# Neural-network predictions for known or invented materials (not simulated directly)

Formula & Space group & Case & Method & Formation energy of a pair of neighbouring anti-site defects [eV] \\
\hline
Ru2B3 & I4/mmm & B and Ru on each other's sites, charge: 0 & ML-r²SCAN & 6.25 \\
AgCr2Te4 & Fd-3m & Ag and Cr on each other's sites, charge: 0 & ML-r²SCAN & 1.31 \\